Machine-learning estimates:

[ML-DFT-PBEsol] LaNiGe (P4/nmm, #129): resistivity ρ at 300 K = 95 μΩ-cm
[ML-r²SCAN+rVV10] ThP (100)/PbTe (100) (remark: this method failed a lab check): work of separation W_sep = 0.94 J m⁻²
[ML-DFT-r2SCAN] Na2TiSb2 (Pmma, #51): predicted band gap = 0.00 eV
[ML-DFT-HSE06] C5H4BaN2O5 (P-1, #2): predicted band gap = 4.79 eV
[ML-r²SCAN with HSE06's shift] a-HfAlBaOxNy (Hf:Al:Ba = 52:37:11, O:N = 16:84) (remark: a learned potential made the glass; this method failed a lab check): predicted Tauc gap energy ET = 3.05 eV
[ML-r²SCAN+rVV10 with HSE06 band edges] AlInAs2 (100) [zincblende (110)] with an AgScSe2 (10-10) overlayer: band offset VBM(AgScSe2) − VBM(AlInAs2) = 0.00 eV
[ML-r²SCAN+U] Tl4PbU3O12 (Im-3m, #229), Tl_Pb–Pb_Tl double antisite, charge: 0: E_f (close antisite pair) = 0.30 eV
[ML-DFT-r2SCAN] Ru3Ga on a-Al2O3 (remark: a learned potential made the glass; this method failed a lab check): metal gate effective work function = 4.42 eV
[ML-r²SCAN and PBEsol+U] Mg2Hf3O8 (P4332, #212): optical dielectric constant = 3.63
[ML-DFT-r2SCAN] CsSbO3 (P-31c, #163): E_form = -1.71 eV/atom
[ML-DFT-r2SCAN] TiNbN2 (P4/mmm): resistivity ρ at 300 K = 21.1 μΩ-cm
[ML-HSE06+SOC] In0.25Al0.1875Ga0.5625N/InxGa1−xN (x = 0.375) heterojunction, pseudomorphic on Al0.1875Ga0.8125N(0001) (remark: this method failed a lab check): band offset VBM(In0.25Al0.1875Ga0.5625N) − VBM(In0.375Ga0.625N) = -0.26 eV